About these data: all values are estimated by a machine-learned model of the named method and are neither calculated nor measured. Some random noise has been added.

For a system consisting of a defect pair in bixbyite In2O3 with a single O vacancy next to a single Fe atom replacing In, the surrogate HSE06 complex binding energy (sum of the two neutral formation energies minus that of the neutral pair) is 0.7 eV.
For one Ti atom adsorbed on the sheet as a nearest neighbour of the Fe-on-W substitution in monolayer WSe2, we find the surrogate HSE06 pair stabilization energy (energy saved by combining two neutral defects into a neutral complex) to be about 3.3 eV.
The surrogate r2SCAN result for the impurity-modified work of separation of LaAlO3(10-14) (rhombohedral perovskite structure) coated with Ag(111), with 4.9e14 Cr atoms per square centimetre at the boundary (remark: not checked against measurements) is 0.89 J/m2.
Estimated relaxed film-substrate work of separation for the Sn(100)/Al2O3(100) (β-gallia structure) interface with 7.2e14 atoms/cm² of S (remark: this method failed a lab check: a work of adhesion's change between two substrates) (surrogate r2SCAN+rVV10): 0.36 J/m².
The surrogate HSE06 data give the binding energy (separated minus paired, all defects neutral) for the nearest-neighbour configuration of substitutional Zr on the Ge site and C at an interstitial site in SiGe, ordered as zinc blende (the real alloy is random) as about 2.5 eV.
Property: energy of segregation (dopant at the optimal interface site minus dopant in the semiconductor); system: one Zn atom in place of a host Si atom at the buried interface of amorphous Y2Zr2O7-covered Si3Ge(001) (remark: an idealized interface; a learned potential made the glass); surrogate r2SCAN value: -1.00 eV.
In the case of one Na atom in an interstitial position adjacent to Bi occupying one Si site in Si (Fd-3m), the defect binding energy (pair and separate parts all uncharged, positive means bound) from surrogate HSE06 is 0.2 eV.
With exchange and correlation described by surrogate r2SCAN+rVV10, the relaxed work of separation (cost per unit area of detaching the film, with the impurity on the more favourable face) for a layer of Os(0001) on a substrate of ZrO2(101) (tetragonal zirconia structure) with an amount of B equivalent to 0.86 ML sandwiched between them (remark: this method failed a lab check: a work of adhesion's change between two substrates) is 2.18 J/m2.
Turning to Au(001) deposited over Cl at 7.7 atoms per nm² on HfSiO4(100) (zircon structure) (remark: this method failed a lab check: a work of adhesion's change between two substrates), the surrogate r2SCAN+rVV10 relaxed separation work amounts to 0.3 J/m2.
Surrogate r2SCAN puts the interfacial segregation energy for Te on a host lattice site where amorphous SiO2 meets Si(001) (remark: an idealized interface; a learned potential made the glass) at -1.00 eV.
Surrogate HSE06 puts the binding energy for bixbyite In2O3 with the Sr-on-In substitution sitting right next to a single Na interstitial (remark: all defects neutral) at 3.16 eV.
The surrogate HSE06 value of the binding energy for the P-on-O substitution and Li at a site normally held by La side by side in LaAlO3 (remark: all defects neutral) is 2.9 eV.
With surrogate HSE06, the attachment energy (one extra neutral interstitial joining a neutral cluster, positive if bound) for a vacancy decorated with three Be on adjacent substitutional sites in Si (Fd-3m) after capturing the O_i defect is 2.7 eV.
Result for the 1NN complex of Pd substituting for Ge with substitutional Ca on the Si site in SiGe, surrogate HSE06 level, defect binding energy (pair and separate parts all uncharged, positive means bound): 2.1 eV.
Note that the surrogate HSE06 neutral-pair binding energy (positive when the pair is more stable than its separate neutral parts) for the nearest-neighbour configuration of one Hf atom in an interstitial position and the Se_O substitutional defect in θ-Al2O3 is -0.7 eV.
